# Surrogate-model predictions for known or invented materials (not first-principles results)

| crystal | space group | case | theory | ionization potential [eV] |
|---|---|---|---|---|
| LaNaS₂(101̄1) | R3̄m | from the bulk band edges | ML-HSE06 | 5.78 |
| NiB₂C₂(100) | Pnnm | from the bulk band edges | ML-HSE06 | 5.40 |
| ScNH₃Cl₃(101) | P1̄ | from the bulk band edges | ML-HSE06 | 8.41 |
| Mg3TcN7 | P63/mmc | (10-10) surface, from the bulk band edges | ML-HSE06 | 4.58 |
| C12H12N10O10S2Zn | P-1 | (01-1) surface, from the bulk band edges | ML-HSE06 | 7.46 |
| ZnMgTe₂(100) | Pmn2₁ | from the bulk band edges | ML-HSE06 | 5.98 |
| RhPtF₆(010) | C2 | from the bulk band edges | ML-r2SCAN | 8.02 |
| Be₂CaSb₂(0001) | P3̄m1 | from the bulk band edges | ML-r2SCAN | 4.38 |
| PtInS4 | P2/m | (021) surface, from the bulk band edges | ML-HSE06 | 6.36 |
| MgCdTe₂(010) | Pmn2₁ | from the bulk band edges | ML-HSE06 | 6.07 |
| Gd2Si4CN6 | P21/c | (100) surface, from the bulk band edges | ML-HSE06 | 4.78 |
| Ga₂SiS₅(201̄) | C2/m | from the bulk band edges | ML-HSE06 | 6.71 |
| Mg₄CaO₉(100) | P2/c | from the bulk band edges | ML-r²SCAN+U | 5.37 |
| CaSr₄Sb₃I₃O₁₀(111) | C2/m | from the bulk band edges | ML-r2SCAN | 4.58 |
| La₂GeTe₄(010) | Cc | from the bulk band edges | ML-HSE06 | 5.06 |
| SnBe₂SiAs₄(103) | I4̄2m | from the bulk band edges | ML-r2SCAN | 5.12 |
| TeS₂(110) | C2/m | from the bulk band edges | ML-r²SCAN+rVV10 | 5.38 |
| BaC₂O₄(103) | P1̄ | from the bulk band edges | ML-r2SCAN | 6.53 |
| Al₄CaSrO₈(201) | P2₁ | from the bulk band edges | ML-HSE06 | 7.73 |
| Fe₂YF₉(0001) | P3̄m1 | from the bulk band edges | ML-HSE06 | 11.94 |
| In₈SbP₇(101̄3) | P3m1 | from the bulk band edges | ML-HSE06 | 5.11 |
| β-TaBiO₄(011) | - | from the bulk band edges | ML-HSE06 | 7.22 |
| Ni₂GeO₄(100) | Pnma | from the bulk band edges | ML-HSE06 | 6.36 |
| AuAgCa₄O₆(132) | Cmcm | from the bulk band edges | ML-HSE06 | 4.63 |